Estimates from a network trained on simulations for possibly hypothetical materials.

- CsMoO$_{6}$I in P2$_{1}$/c: ML-r²SCAN shifted to the HSE06 gap birefringence at a wavelength of 589 nm 0.126
- Zr2Ga in I4/mcm: ML-r²SCAN visible light transmittance of a 10 nm film 27.1 %
- Ag3Au2Ru in P4/mmm: ML-r²SCAN reflectivity for light of wavelength 650 nm 74.4 %
- MgAl5 in Cmmm: ML-r²SCAN interband ε$_{2}$ at 0.5 eV 150
- Ag2In2Se3S in C2, S vacancy, in the growth that favours it most: ML-r²SCAN+rVV10 with HSE06 band edges (remark: further charges may be stable) charge-state -1 formation energy (E$_{F}$ at the VB maximum) 2.75 eV
- Mo$_{3}$Bi$_{2}$Ni$_{3}$P$_{2}$O$_{20}$ in P1: ML-r²SCAN net spin moment 0.001 Bohr magnetons per atom
- PtSr$_{4}$BO$_{3}$N in P4/nmm: ML-r²SCAN square root of the mean-square Fermi velocity 5.26 ×10⁵ m/s
- In$_{3}$ScLa$_{2}$S$_{9}$ in Fmmm, at 300 K: ML-r²SCAN median relaxation time of heat-carrying phonons 13.7 ps
- Au$_{14}$Pt$_{2}$Hg$_{5}$Mg$_{2}$ in P-1: ML-r²SCAN compressional wave velocity 2.92 km s⁻¹
- C$_{11}$H$_{20}$CaPd in P-1: ML-r²SCAN r2SCAN band gap before spin-orbit correction 2.81 eV
- La$_{3}$SiAg$_{2}$ in P4/mmm: ML-r²SCAN inverse volume compressibility 56 GPa
- Zn6LuSc(BO3)6 in R-3: ML-r²SCAN ionic dielectric constant 7.1
- CaSr$_{3}$Cl$_{8}$ in R-3m: ML-r²SCAN + SOC spin-splitting parameter α of the valence band 0.0000 eV Å
- NiGd$_{2}$O$_{4}$ in P6$_{3}$/mmc: ML-r²SCAN maximum local magnetic moment 7.0 μB
- TaRu2V8 in C2/m: ML-r²SCAN interband ε$_{2}$ at 1.5 eV 39.1
- U$_{3}$PtRb$_{2}$O$_{12}$ in R-3m: ML-r²SCAN effective hole mass along the crystallographic c axis 2.59 m₀
- LaGeBO5 in P31, Mg on La's site, in the growth that favours it most: ML-r²SCAN with HSE06 band edges (remark: further charges may be stable) charge-state -1 formation energy (E$_{F}$ at the VB maximum) 4.41 eV
- Fe$_{14}$VTi in Cmmm: ML-r²SCAN Drude plasma energy (maximum over directions) 4.63 eV
- Nb5V28Sb7S14N15 in I-42m: ML-r²SCAN highest spin moment in any atom-centred sphere 1.37 μB
- Ag$_{16}$Mg$_{3}$SrSb$_{8}$ in P-6m2: ML-r²SCAN interband ε$_{2}$ at 1 eV 14.8
- Ta$_{2}$CuHf in Cm: ML-r²SCAN real relative permittivity (n² − k²) at 633 nm -5.3
- Rb4NaLiFe2C12N12 in P-1, (2-21) surface, from the bulk band edges: ML-r²SCAN EA 3.43 eV
- Al$_{3}$RhInY$_{2}$Si$_{2}$ in Amm2: ML-r²SCAN interband ε$_{2}$ at 1.5 eV 23.0
- W$_{2}$ZnO$_{5}$ in P1: ML-r²SCAN shifted to the HSE06 gap RI (long-wavelength limit) 2.75
- RaSrCr2Ga2S8 in P21: ML-DD-r²SCANH with spin-orbit coupling E$_{g}$^dir − E$_{g}$ (DD-r2SCANH) 0.035 eV
- Li12Mg3Zr6N14 in P-3: ML-HSE06 index of refraction (n) 2.48
- La2PdAs2 in C2/m: ML-r²SCAN Poisson's ratio ν 0.299
- PbGaMg$_{4}$ in P4/mmm: ML-r²SCAN universal anisotropy factor A$_{U}$ 0.168
- Sr9Ca3BiAs3Pt48 in Pmm2: ML-r²SCAN interband ε$_{2}$ at 2 eV 21.0
- SnAu$_{2}$TlSbS$_{3}$ in P1, at 300 K: ML-r²SCAN+rVV10 heat-capacity-weighted anharmonic linewidth-to-frequency ratio in percent 5.55
- LiV2SbO8 in Pnma: ML-r²SCAN energy spacing of the two uppermost valence bands 0.000 eV
- MoNd$_{2}$O$_{6}$ in C2/c: ML-r²SCAN largest phonon DOS gap 104 cm⁻¹